Machine-learning estimates, not calculations

P63/mmc Ho(10-10) on Cmcm Hf3AlN(021) was studied in estimated r2SCAN+rVV10, where its work of separation (WoS) equals 3.3 J/m2. cubic HfN(100) on rhombohedral MgTiO<sub>3</sub>(01-12) was studied in estimated r2SCAN+rVV10 (remark: this method failed a lab check: work of separation), where its work of separation (WoS) equals 1.5 J/m2.